Machine-learning estimates, not calculations

crystal; functional; remark; work of separation [J/m²]
cubic SrTiO3(100)/tetragonal CaWO4(001) stack; estimated r2SCAN+rVV10; -; 0.6
hexagonal Mg(10-10)/cubic ZrN(100) stack; estimated r2SCAN+rVV10; -; 1.4
I4/mmm Sr4As2O(001) on P2/c InTaO4(11-1); estimated r2SCAN+rVV10; -; 1
tetragonal HfH2(112)/trigonal Li2ZrF6(10-11) stack; estimated r2SCAN+rVV10; this method failed a lab check: work of separation; 0.7
Pb(111) on YF3(001) (β-YF3 structure); estimated r2SCAN+rVV10; this method failed a lab check: a work of adhesion's change between two substrates; 0.4
orthorhombic ZrGe(110)/rhombohedral KErTe2(10-14) stack; estimated r2SCAN+rVV10; this method failed a lab check: work of separation; 0.8
I41/amd CaCrO4(100) on Fm-3m GeTe(110); estimated r2SCAN+rVV10; -; 0.5
rhombohedral Bi(0001)/cubic TiRu(111) stack; estimated r2SCAN+rVV10; -; 2.4
orthorhombic NiSi(111)/orthorhombic ZrGe2(010) stack; estimated r2SCAN+rVV10; -; 3.2
tetragonal ZrH2(101)/orthorhombic ZrGe(010) stack; estimated r2SCAN+rVV10; -; 2.1
Fm-3m Pd(111) on I4/m Hf5Te4(110); estimated r2SCAN+rVV10; -; 2.8
hexagonal Zr5Al3C(0001)/hexagonal Mg(0001) stack; estimated r2SCAN+rVV10; -; 2.2
rhombohedral RbHoS2(0001)/trigonal CaO2H2(0001) stack; estimated r2SCAN+rVV10; -; 0.2
cubic V(110)/tetragonal NbBO4(100) stack; estimated r2SCAN+rVV10; this method failed a lab check: work of separation; 3.1
cubic LaPd3(110)/tetragonal Cu2ZnSiTe4(103) stack; estimated r2SCAN+rVV10; this method failed a lab check: work of separation; 1.9
monoclinic BiSe2(100)/cubic BaZrO3(110) stack; estimated r2SCAN+rVV10; -; 1.2
Cmcm Pd3S(111) on R-3m PdCoO2(01-12); estimated r2SCAN+rVV10; -; 1.9
monoclinic Hf2Te(100)/hexagonal Hf(10-11) stack; estimated r2SCAN+rVV10; -; 2.7
tetragonal TaO2(101)/TiO2(101) (I41/amd) stack; estimated r2SCAN+rVV10; this method failed a lab check: work of separation; 2
trigonal La2O2Se(01-11)/tetragonal AlInAs2(112) [zincblende (110)] stack; estimated r2SCAN+rVV10; -; 0.9
tetragonal V3B2(110)/rhombohedral BaTiF6(01-12) stack; estimated r2SCAN+rVV10; this method failed a lab check: work of separation; 1.2
orthorhombic Pd7Se4(110)/hexagonal NbAu2(10-11) stack; estimated r2SCAN+rVV10; -; 2.8
monoclinic Pt5Se4(001)/tetragonal In(101) stack; estimated r2SCAN+rVV10; -; 1.3
cubic ZnAl2O4(110)/tetragonal CuBSe2(101) stack; estimated r2SCAN+rVV10; -; 1.2